ML-r2SCAN gives monoclinic Ag₂TiSe₃ (space group P2₁/m) a C11 of 52 GPa.